Rough figures, taken from calculations and perturbed at random

{"formula": "α-quartz SiO2", "case": "nearest-neighbor pair of a Mg atom occupying a Si site and Al substituting for Si", "xc": "approximate HSE06", "remark": "Al_Si–Mg_Si(-3) may not be converged", "-2/-3 thermodynamic level below the CBM [eV]": 2.86}